CaSrGe(10-12) slab in P-62m by ML-RPBE → hydrogen adsorption energy calculated with the RPBE functional -0.4 eV
K4TeO5 in P-1 by ML-r2SCAN → heat of formation -1.6 eV/atom